Output of a DFT surrogate for real and hypothetical materials.

| compound | functional | remark | electron Schottky barrier [eV] |
|---|---|---|---|
| Pm-3n W(110) on I4/mmm CaO2(110), fit 3 | ML-r2SCAN+rVV10 with HSE06 band edges | this method failed a lab check | 2.1 |
| Yb3Si5 (10-10)/cubic ZnS (110) | ML-r2SCAN+rVV10 with HSE06 band edges | this method failed a lab check | 1.4 |
| Mo2N (001)/MgWO4 (010) | ML-r2SCAN+rVV10 with HSE06 band edges | this method failed a lab check | 0.3 |
| Pt3Ge (112)/ZnSnP2 (101) | ML-r2SCAN+rVV10 with HSE06 band edges | this method failed a lab check | 1.1 |
| PtSn (10-10)/AlN (11-20) | ML-r2SCAN+rVV10 with HSE06 band edges | this method failed a lab check | 2.9 |
| LaMg (111)/Sb2Se3 (100) | ML-r2SCAN+rVV10 with HSE06 band edges | this method failed a lab check | 0.4 |
| Ta2Te3 (20-1)/rhombohedral GeTe (11-20) | ML-r2SCAN+rVV10 with HSE06 band edges | this method failed a lab check | 0.7 |
| LiPb (10-11)/Zn2V2O7 (110) | ML-r2SCAN+rVV10 with HSE06 band edges | this method failed a lab check | 0.2 |
| P213 RhSi(111) on P-43m Cu3NbS4(110) | ML-r2SCAN+rVV10 with HSE06 band edges | this method failed a lab check | 1.2 |
| P-3m1 Ta2C(0001) on Fm-3m MnSe(100) | ML-r2SCAN+rVV10 with HSE06 band edges | this method failed a lab check | 0.7 |
| K (110)/hexagonal CuAlO2 (10-10) | ML-r2SCAN+rVV10 with HSE06 band edges | this method failed a lab check | 0.6 |
| P63/mmc Co(10-10) on Pm-3m SrTiO3(100) | ML-r2SCAN+rVV10 with HSE06 band edges | this method failed a lab check | 0.4 |
| Pt (111)/Cu2CdSiSe4 (010) | ML-r2SCAN+rVV10 with HSE06 band edges | this method failed a lab check | 0.7 |
| PtIn2 (110)/Y2SiO5 (11-1) | ML-r2SCAN+rVV10 with HSE06 band edges | this method failed a lab check | 2.6 |
| cubic NbN (100)/YInO3 (11-20) | ML-r2SCAN+rVV10 with HSE06 band edges | this method failed a lab check | 0.1 |
| PtSb (10-11)/Cu2WS4 (001) | ML-r2SCAN+rVV10 with HSE06 band edges | this method failed a lab check | 0.7 |
| TiSi2 (001) [Fddd]/InSb (110) | ML-r2SCAN+rVV10 with HSE06 band edges | this method failed a lab check | -0.2 |
| Cs (110)/cubic HfO2 (111) | ML-r2SCAN+rVV10 with HSE06 band edges | this method failed a lab check | 0.2 |
| Cr2AlC (0001)/Ba2CaWO6 (001), lattice match 2 | ML-r2SCAN+rVV10 with HSE06 band edges | this method failed a lab check | 0.7 |
| Hf5Te4 (110)/SrTiO3 (100) | ML-r2SCAN+rVV10 with HSE06 band edges | this method failed a lab check | 0.2 |
| Fm-3m Pt(110) on P63/mmc MnTe(10-12) | ML-r2SCAN+rVV10 with HSE06 band edges | this method failed a lab check | 0.8 |
| Pmmn CuTe(001) on R-3m Bi2Te3(0001) | ML-r2SCAN+rVV10 with HSE06 band edges | this method failed a lab check | -0.3 |
| Pm-3m BaNbO3(100) on P63/mmc BN(0001) | ML-r2SCAN+rVV10 with HSE06 band edges | this method failed a lab check | 1.0 |
| Ru (10-10)/B6O (10-11) | ML-r2SCAN+rVV10 with HSE06 band edges | this method failed a lab check | 1.3 |